These calculated values have been blurred a little, so none is exact.

The approximate HSE06 (1-/3-) charge transition level above the VBM for Lu replacing Hf complexed with Sr replacing Hf (LuHf–SrHf) in baddeleyite-type hafnia (remark: the host may rearrange around Lu_Hf–Sr_Hf(-1)) is about 1.16 eV.
For Fm-3m BaS(100) on Pmc21 ScAlN2(010) [wurtzite (10-10)], we find the approximate r2SCAN+rVV10 with HSE06 band edges hole barrier from the film into the substrate to be about -0.9 eV.
Applied to substitutional B on Ge or Si sites at the Si<sub>0.75</sub>Ge<sub>0.25</sub>/Si(001) interface (at a coverage of 1.69 × 10¹⁴ atoms cm⁻²) (remark: the alloy is an ordered stand-in), approximate r2SCAN gives the E(Si site, 6th atomic layer of Si) − E(main interface site) as 0.2 eV.
For Rh with Ge in solid solution (850 K), approximate r2SCAN gives the segregation energy at the most favourable site as -0.7 eV.
Method: approximate r2SCAN; property: ΔE relative to the closest pair (lowest found, q = -1, d = 4.4 Å); structure: Mg replacing Ga complexed with S replacing O (MgGa–SO) in β-gallium(III) oxide (C2/m); value: about -0.27 eV.
[approximate r2SCAN (VASP, relaxed)] The change in n-type Schottky barrier height for the B-on-Si defect in atomic layer 3 (site 1, next to 4 Si atoms) of the Si/amorphous Ni<sub>0.50</sub>Si<sub>0.50</sub> junction, sample 1 is 0.32 eV.
Question: For the CdSe/Cd<sub>0.25</sub>Zn<sub>0.75</sub>Te interface on GaSb(001), what is the electron barrier from the first layer into the second layer in approximate HSE06+SOC? Answer: about 0.94 eV.
The table lists the approximate r2SCAN+rVV10 with HSE06 band edges hole barrier from the film into the substrate for a film of SrTiO<sub>3</sub> (100) on MgO (100) as -0.3 eV.
The value we adopt for the approximate HSE06 E<sub>b</sub> (Al<sub>Ti</sub><sup>1+</sup> + Nb<sub>Ti</sub><sup>1+</sup> → (Al<sub>Ti</sub>–Nb<sub>Ti</sub>)<sup>2+</sup>, > 0 is attractive) of Al replacing Ti complexed with Nb replacing Ti (AlTi–NbTi) in anatase titanium dioxide (I4<sub>1</sub>/amd) (remark: the host may rearrange around Al_Ti–Nb_Ti(+2); the host may rearrange around Al_Ti(+1)) is about 0.0 eV.
